According to ML-r²SCAN and r²SCAN+rVV10, CdAl2Se4 (space group I-4) has an electronic permittivity of 5.56.
According to ML-DFT-r2SCAN, BaSi7Sb10 (space group P1) has an electronic permittivity of 16.5.
According to ML-DFT-HSE06, SnBe2O4 (space group I-42m) has an electronic permittivity of 3.31.
According to ML-DFT-r2SCAN, AlErO3 (space group Imma) has an electronic permittivity of 3.96.
According to ML-r²SCAN and HSE06, GdSO5H (space group P2_1/c) has an electronic permittivity of 2.93.
According to ML-DFT-r2SCAN, Sr4SiAg8Sn3S16 (space group P1) has an electronic permittivity by r2SCAN of 6.12.
At the ML-HSE06, on the structure from r²SCAN level, C15H13NO5S (space group P-1) shows an electronic permittivity in HSE06 of 2.92.
At the ML-DFT-HSE06 level, NdNaGeO4 (space group Pbcn) shows an electronic permittivity of 3.14.